Machine-learning estimates (not calculations).

| compound | space group | system | method | remark | transition level above valence band (+1/0) [eV] |
|---|---|---|---|---|---|
| FrSbH2Cl8 | P-1 | Cl vacancy | ML-DD-RSH-CAM | further charges may be stable | 3.64 |
| CoVO4 | P-3m1 | interstitial O | ML-DFT-HSE06 | further charges may be stable | 1.31 |
| As$_7$GaS$_{12}$ | C2/c | Ge dopant on an As site (Ge$_{As}$) | ML-DD-RSH-CAM | further charges may be stable | 0.73 |
| silver bismuth disulfide (AgBiS$_2$) | Pnma | F dopant on a S site (F$_{S}$) | ML-r²SCAN+rVV10 with HSE06 band edges | further charges may be stable | 1.60 |
| InSbO4 | P21/c | F on O's site | ML-DFT-HSE06 | further charges may be stable | 2.73 |
| SrZnSnS$_4$ | Fdd2 | antisite Sn on the Zn sublattice (Sn$_{Zn}$) | ML-r²SCAN+rVV10 with HSE06 band edges | further charges may be stable | 1.61 |
| MgBeSe$_2$ | Pna2$_1$ | interstitial Be (Be$_{i}$) | ML-DD-RSH-CAM | further charges may be stable | 3.29 |
| γ-orthorhombic boron | - | substitutional Si impurity (Si$_{B}$) | ML-r²SCAN with HSE06 band edges | further charges may be stable | 2.01 |